Estimated by a model fitted to DFT

* fcc Pd(111)/cubic Ca(110) junction: surrogate r²SCAN+rVV10 ideal work of separation 3.27 J/m2
* trigonal B2O3(01-11)/trigonal BaMg2As2(10-11) junction: surrogate r²SCAN+rVV10 ideal work of separation 0.75 J/m2
* tetragonal CoPt(001)/rhombohedral BaSiF6(10-10) junction: surrogate r²SCAN+rVV10 (remark: this method failed a lab check: work of separation) ideal work of separation 0.3 J/m2
* Pm-3m TmAu(111) on P63/mmc V2GaC(0001): surrogate r²SCAN+rVV10 ideal work of separation 3.14 J/m2
* cubic Mo3Ge(100)/cubic Nb3Ge(100) junction: surrogate r²SCAN+rVV10 ideal work of separation 4.76 J/m2
* β-W(110)/hexagonal Ti(0001) junction: surrogate r²SCAN+rVV10 ideal work of separation 5.63 J/m2
* hexagonal AlB2(0001)/hexagonal LaGa2(0001) junction: surrogate r²SCAN+rVV10 ideal work of separation 3.22 J/m2
* TiAl(101)–Sc-terminated ScB2(0001) interface: surrogate r²SCAN+rVV10 (remark: this method has passed no lab check, and failed one on pairs that react) ideal work of separation 3.08 J/m2
* trigonal Ge2Sb2Te5(0001)/hexagonal MoTe2(0001) junction: surrogate r²SCAN+rVV10 ideal work of separation 0.26 J/m2
* I4/mmm TiGa3(112) on Pm-3m CsBr(110): surrogate r²SCAN+rVV10 (remark: this method failed a lab check: work of separation) ideal work of separation 0.32 J/m2
* cubic Ca3SnO(110)/cubic SrF2(110) junction: surrogate r²SCAN+rVV10 ideal work of separation 1.05 J/m2
* P42/n Nb3Si(110) on I4/mmm SrO2(001): surrogate r²SCAN+rVV10 (remark: this method failed a lab check: work of separation) ideal work of separation 7.42 J/m2
* C15 HfMo2(100)/fcc Pt(110) junction: surrogate r²SCAN+rVV10 ideal work of separation 6.66 J/m2
* rhombohedral PdCoO2(0001)/bcc K(111) junction: surrogate r²SCAN+rVV10 ideal work of separation 2.85 J/m2
* F-43m AlSb(110) on Pnma SrTa2O6(001): surrogate r²SCAN+rVV10 ideal work of separation 0.64 J/m2
* cubic LaZn(110)/cubic Cu3Au(110) junction: surrogate r²SCAN+rVV10 ideal work of separation 2.87 J/m2
* Pnma PdSi(011) on Im-3m Mo(110): surrogate r²SCAN+rVV10 ideal work of separation 3.83 J/m2
* C15 YPt2(110)/cubic GaP(110) junction: surrogate r²SCAN+rVV10 (remark: this method failed a lab check: work of separation) ideal work of separation 1.92 J/m2
* cubic LaB6(111)/fcc Cu(100) junction: surrogate r²SCAN+rVV10 ideal work of separation 2.3 J/m2
* bcc W(100)/cubic NiMnSb(111) junction: surrogate r²SCAN+rVV10 ideal work of separation 4.26 J/m2
* bcc Mo(110)/tetragonal K2UO4(001) junction: surrogate r²SCAN+rVV10 (remark: this method failed a lab check: work of separation) ideal work of separation 0.63 J/m2
* Fm-3m TaC(100) on R-3m RbDyS2(11-20): surrogate r²SCAN+rVV10 (remark: this method failed a lab check: work of separation) ideal work of separation 0.89 J/m2
* Im-3m W(110) on P42/mmc PtS(101): surrogate r²SCAN+rVV10 (remark: this method failed a lab check: work of separation) ideal work of separation 3.18 J/m2
* CaCu5-type YCo5(10-10)/orthorhombic Pt2Ge3(100) junction: surrogate r²SCAN+rVV10 ideal work of separation 3.72 J/m2